Calculated results with some random noise added

Calculations on a vacant O site as a nearest neighbour of the O vacancy in monoclinic HfO2 with approximate HSE06 yield a transition level for +2/+1 relative to the VBM of 3.28 eV.
Calculations on the interstitial Mo atom, q = +2 in GaN (space group P63mc) (wurtzite, unpaired electrons: 2) with approximate HSE06 yield a migration barrier (within the (0 0 1) plane) of 1.22 eV.